Surrogate-model predictions

According to ML-HSE06, the O_C-Sc_C complex in 4H-SiC (remark: shallow levels aren't counted) has a ε(+3/+2) referenced to the valence band edge of 0.33 eV.
At the surrogate HSE06 level, a Sn_Zn substitution beside a silicon atom occupying a tellurium site in sphalerite ZnTe (remark: shallow levels aren't counted) shows a transition level above valence band (0/-2) of 1.69 eV.
At the ML-predicted HSE06 level, Re on Al's site next to interstitial N in w-AlN (remark: shallow levels aren't counted) shows a -1/-2 level relative to the VBM of 4.84 eV.
According to ML-HSE06, a complex of Ga on the Mo site and La replacing a Mo atom in molybdenite (MoS2) (P63/mmc) (remark: shallow levels aren't counted) has a transition level above valence band (-1/-2) of 0.75 eV.
According to surrogate HSE06, the nearest-neighbour configuration of Cd substituting for Al and the O_i defect in α-Al2O3 (R-3c) (remark: shallow levels aren't counted) has a location of ε(+2/+1) above the valence band edge of 0.14 eV.
At the surrogate HSE06 level, the N_O-N_O complex in monoclinic HfO2 (remark: shallow levels aren't counted) shows a thermodynamic charge transition level (+2/+1) from the valence band of 2.41 eV.
At the estimated HSE06 level, one F atom in place of a host N atom and Cl on the N sublattice side by side in wurtzite GaN (remark: shallow levels aren't counted) shows a ε(+2/0) referenced to the valence band edge of 3.02 eV.
At the ML-predicted HSE06 level, Sc at a Zn site next to Ta in place of one Zn atom in sphalerite ZnSe (remark: shallow levels aren't counted) shows a transition level for +2/+1 relative to the VBM of 1.87 eV.
According to surrogate HSE06, S on P's site next to W on In's site in zinc-blende InP (F-43m) (remark: shallow levels aren't counted) has a +1/0 ionization level above the VBM of 1.25 eV.
According to ML-HSE06, a complex of Nb in place of one Al atom and a N_i interstitial in rhombohedral LaAlO3 (remark: shallow levels aren't counted) has a +5/+4 level, VBM-referenced of 0.31 eV.
According to estimated HSE06, a vacancy of O next to interstitial N in α-quartz SiO2 (remark: shallow levels aren't counted) has a transition level above valence band (0/-1) of 5.5 eV.
At the estimated HSE06 level, Te substituting for O beside a Ge atom occupying a Si site in HfSiO4 (I41/amd) (remark: shallow levels aren't counted) shows a +2/0 ionization level above the VBM of 1.94 eV.
At the estimated HSE06 level, Sr on Ga's site next to interstitial F in InGaZnO4 (P2/m) (an ordered alloy) (remark: shallow levels aren't counted) shows a ε(+2/+1) above the valence band maximum of 0.03 eV.
At the ML-predicted HSE06 level, a complex of Mo on the Ga site and substitutional N on the O sublattice in beta-Ga2O3 (C2/m) (remark: shallow levels aren't counted) shows a 0/-1 level relative to the VBM of 3.9 eV.
At the ML-HSE06 level, one Zn atom in place of a host Si atom and the C_i defect side by side in β-Si3N4 (remark: shallow levels aren't counted) shows a location of ε(+1/0) above the valence band edge of 0.63 eV.
According to ML-HSE06, Lu on Be's site next to Ti on Be's site in wurtzite BeO (remark: shallow levels aren't counted) has a transition level above valence band (+3/+2) of 3.2 eV.